ML-r2SCAN+U, with HSE06's ε∞ gives BaY9Ti2O18 (Pm) a static dielectric constant ε_0 of 20.
ML-HSE06 gives Na on Sr's site in BaSrIn2Se5 (I4/mcm) (remark: further charges may be stable) a trap level E_t − E_v (−/0) of 0.2 eV.
ML-r²SCAN predicts that Pd3Si2 (P21/m) has a heat of formation of -0.5 eV atom⁻¹.
ML-r²SCAN predicts that (SiO2)0.623(SrO)0.284(Al2O3)0.093 glass (remark: a learned potential made the glass) has a total dielectric constant (electronic + ionic) of 7.1.
ML-r2SCAN+rVV10 with HSE06 band edges predicts that tetragonal PbTiO3(100) grown on Nd2O3(0001) (remark: 4f levels left out) has an E_v(PbTiO3) - E_v(Nd2O3) of 0.5 eV.
ML-r2SCAN+rVV10 predicts that KAgZrSe3 (Cmcm) (remark: without LO-TO splitting) has a highest-frequency Γ mode without LO–TO splitting of 223 cm⁻¹.
ML-r²SCAN predicts that KSF(100) surface (P21/c) has a VBM depth below vacuum of 4.6 eV.
ML-r2SCAN+rVV10 gives Au75H25 glass (at.%, ρ = 1.891 g/cm³) (remark: a learned potential made the glass) a Young modulus of 54 GPa.